Surrogate-model predictions

{"formula": "hexagonal La2O3", "sg": "P-3m1", "case": "one Sb atom in place of a host La atom adjacent to the C_La substitutional defect", "xc": "surrogate HSE06", "remark": "shallow levels aren't counted", "+5/+4 thermodynamic level (from VBM) [eV]": 0.22}
{"formula": "diamond cubic Si", "case": "platinum replacing a silicon atom next to interstitial copper", "xc": "estimated HSE06", "remark": "shallow levels aren't counted", "ε(0/-1) − E_V [eV]": 0.84}
{"formula": "monoclinic ZrO2", "case": "C-on-O substitution in the first coordination shell of one Co atom in an interstitial position", "xc": "ML-HSE06", "remark": "shallow levels aren't counted", "location of ε(-1/-2) above the valence band edge [eV]": 4.64}
{"formula": "α-quartz SiO2", "case": "substitutional antimony on the silicon sublattice beside boron in place of one silicon atom", "xc": "ML-estimated HSE06", "remark": "shallow levels aren't counted", "+1/0 charge-state transition energy above the VBM [eV]": 0.82}
{"formula": "zinc-blende GaSb", "sg": "F-43m", "case": "La on the Ga sublattice and Ag substituting for Ga side by side", "xc": "ML-predicted HSE06", "remark": "shallow levels aren't counted", "thermodynamic charge transition level (-1/-2) from the valence band [eV]": 0.34}
{"formula": "monoclinic HfO2", "case": "interstitial C atom adjacent to F at an interstitial site", "xc": "surrogate HSE06", "remark": "shallow levels aren't counted", "transition level above valence band (-1/-3) [eV]": 3.93}
{"formula": "wurtzite AlN", "case": "Na on Al's site next to Sc on Al's site", "xc": "ML-HSE06", "remark": "shallow levels aren't counted", "0/-1 ionization level above the VBM [eV]": 1.25}
{"formula": "zinc-blende SiGe", "case": "1NN complex of the Li interstitial with the Ge vacancy, an ordered alloy", "xc": "ML-HSE06", "remark": "shallow levels aren't counted", "ε(+1/0) referenced to the valence band edge [eV]": 0.09}